Approximate values from a learned model for real and hypothetical materials.

With ML-r2SCAN+rVV10, we obtain for Fm-3m Rh2P(110) on P21/m Bi2In4S9(001) (remark: this method failed a lab check) a work of separation of 1.4 J/m². With ML-r²SCAN, we obtain for Lu4Hf3SiAs4Se2O28(01-1) surface (space group #2) a surface energy of 0.7 J/m². Calculations on nickel disilicide on InAlP2 (001) with ML-r²SCAN yield an interface energy of 0.7 J/m². Calculations on Pd3Cu2 (space group #166) with ML-rev-vdW-DF2 yield a predicted band gap of 0.0 eV. Calculations on KP4N7 (space group #10) with ML-r2SCAN, quasi-harmonic to first order yield a mean linear thermal expansion at 300 K by r2SCAN of 5 10⁻⁶/K. With ML-r2SCAN+rVV10 with HSE06 band edges, we obtain for a Cu2SnTe3 (010) contact on LiAlGe (110) (remark: this method failed a lab check) an electron barrier of 0.4 eV. With ML-HSE06+SOC, we obtain for InP/GaAs0.8125P0.1875 on GaAs(110) (remark: this method failed a lab check) an electron barrier from the first layer into the second of 0.2 eV. Calculations on MnGeO3 (space group C2/c) (at 300 K) with ML-r2SCAN+U yield an isotopically pure lattice thermal conductivity of 6 W/(m K).